## Ta2Te3 (20-1) (C2/m)/MgF2 (100) (P42/mnm)
ML-r2SCAN+rVV10 with HSE06 band edges results
remark: this method failed a lab check
electron Schottky barrier: 3.01 eV

## Pt (110) (Fm-3m)/SrGa4O7 (110) (C2/c)
ML-r2SCAN+rVV10 with HSE06 band edges results
remark: this method failed a lab check
electron Schottky barrier: 1.48 eV

## Ti2GaN (0001) (P63/mmc)/SrTa4O11 (11-22) (P6322)
ML-r2SCAN+rVV10 with HSE06 band edges results
remark: this method failed a lab check
electron Schottky barrier: 0.63 eV

## Cs (111) (Im-3m)/La4Ti3O12 (0001) (R-3)
ML-r2SCAN+rVV10 with HSE06 band edges results
remark: this method failed a lab check
electron Schottky barrier: 0.44 eV

## Fm-3m Pt(111) on P63mc CdS(10-10)
ML-r2SCAN+rVV10 with HSE06 band edges results
remark: this method failed a lab check
electron Schottky barrier: 0.61 eV

## TaB2 (10-11) (P6/mmm)/KAuO2 (010) (Pmmm)
ML-r2SCAN+rVV10 with HSE06 band edges results
remark: this method failed a lab check
electron Schottky barrier: 1.88 eV

## Ta2Se (001) (P4/nmm)/TiO2 (101) (I41/amd)
ML-r2SCAN+rVV10 with HSE06 band edges results
remark: this method failed a lab check
electron Schottky barrier: 0.15 eV

## ZrSi2 (001) (Cmcm)/SrNb6O16 (010) (Amm2)
ML-r2SCAN+rVV10 with HSE06 band edges results
remark: this method failed a lab check
electron Schottky barrier: 0.03 eV

## P21/m HfTe3(001) on P63mc GaN(10-10)
ML-r2SCAN+rVV10 with HSE06 band edges results
remark: this method failed a lab check
electron Schottky barrier: 2.02 eV

## Nb3B2 (100) (P4/mbm)/NaBr (100) (Fm-3m)
ML-r2SCAN+rVV10 with HSE06 band edges results
remark: this method failed a lab check
electron Schottky barrier: 0.99 eV

## YSi2 (001) (I41/amd)/OsSi (100) (P213)
ML-r2SCAN+rVV10 with HSE06 band edges results
remark: this method failed a lab check
electron Schottky barrier: 0.65 eV

## Cr (100) (Im-3m)/Y2MoO6 (110) (C2/c)
ML-r2SCAN+rVV10 with HSE06 band edges results
remark: this method failed a lab check
electron Schottky barrier: 0.42 eV

## LaRh2 (110) (Fd-3m)/ZnS (110) (F-43m)
ML-r2SCAN+rVV10 with HSE06 band edges results
remark: this method failed a lab check
electron Schottky barrier: 1.46 eV

## CuTe (001) (Pmmn)/Gd3GaO6 (110) (Cmc21)
ML-r2SCAN+rVV10 with HSE06 band edges results
remark: this method failed a lab check; 4f levels left out
electron Schottky barrier: 3.77 eV

## IrGe (001) (Pnma)/BaCu2O2 (001) (I41/amd), lattice match 2
ML-r2SCAN+rVV10 with HSE06 band edges results
remark: this method failed a lab check
electron Schottky barrier: 0.90 eV

## PdCoO2 (01-12) (R-3m)/PtS2 (0001) (P-3m1)
ML-r2SCAN+rVV10 with HSE06 band edges results
remark: this method failed a lab check
electron Schottky barrier: 0.41 eV

## LaMg (110) (Pm-3m)/SnF3 (100) (Fm-3m)
ML-r2SCAN+rVV10 with HSE06 band edges results
remark: this method failed a lab check
electron Schottky barrier: 0.47 eV

## Nb3Te4 (10-10) (P63/m)/Zr2N2S (0001) (P63/mmc)
ML-r2SCAN+rVV10 with HSE06 band edges results
remark: this method failed a lab check
electron Schottky barrier: -0.10 eV

## Nb3Ge (111) (Pm-3n)/KHoS2 (0001) (R-3m)
ML-r2SCAN+rVV10 with HSE06 band edges results
remark: this method failed a lab check; 4f levels left out
electron Schottky barrier: 1.15 eV

## Al (111) (Fm-3m)/NaF (100) (Fm-3m)
ML-r2SCAN+rVV10 with HSE06 band edges results
remark: this method failed a lab check
electron Schottky barrier: 2.46 eV

## Pm-3m RuAl(100) on P-3m1 ZrSe2(0001)
ML-r2SCAN+rVV10 with HSE06 band edges results
remark: this method failed a lab check
electron Schottky barrier: 0.14 eV

## PrHg (100) (Pm-3m)/LaOF (100) (P4/nmm)
ML-r2SCAN+rVV10 with HSE06 band edges results
remark: this method failed a lab check; 4f levels left out
electron Schottky barrier: 1.49 eV

## MoTe2 (001) (P21/m)/GeO2 (01-11) (P3121), lattice match 2
ML-r2SCAN+rVV10 with HSE06 band edges results
remark: this method failed a lab check
electron Schottky barrier: 1.32 eV

## Ba3SnO (111) (Pm-3m)/MgO (100) (Fm-3m), lattice match 2
ML-r2SCAN+rVV10 with HSE06 band edges results
remark: this method failed a lab check
electron Schottky barrier: 2.85 eV